crystal & symmetry & system & theory & remark & result \\
\hline
In0.22Sb0.33Te0.45 glass & - & - & ML-r2SCAN & a learned potential made the glass & total dielectric constant (electronic + ionic) 36.2 \\
Ag2Ir7Si3 (11-20) & P-3m1 & - & ML-RPBE & - & energy of hydrogen adsorption with the revised Perdew–Burke–Ernzerhof (RPBE) functional -0.63 eV \\
Ca4MnTe5 & R-3m & - & ML-r2SCAN and r2SCAN+rVV10 & - & electronic part of the relative permittivity (ε_el) 6.73 \\
InAs/In0.25Ga0.75As0.4375Sb0.5625, coherently strained to (001)-oriented AlAs0.25Sb0.75 & - & - & ML-HSE06 + spin-orbit coupling & this method failed a lab check & conduction band offset ΔE_c (positive if lower in InAs) 0.47 eV \\
Lu5Hf9Ga6 & P4/n & (001) surface & ML-r2SCAN & - & surface energy σ 1.60 J m-2 \\
Ti2Ni9SnO15 & P21/m & neutral Ni vacancy, Ni-rich & ML-r2SCAN+U & - & formation energy 3.36 eV \\
In0.1875Ga0.8125As0.3125P0.6875/GaP0.0625As0.9375, coherently strained to (110)-oriented Ge & - & - & ML-HSE06 + spin-orbit coupling & this method failed a lab check & conduction band offset ΔE_c (positive if lower in In0.1875Ga0.8125As0.3125P0.6875) -0.12 eV \\
Ti2CCl2/ML PtS2 contact & - & - & ML-r2SCAN+rVV10 & - & W_ad (unrelaxed) 0.24 J m-2 \\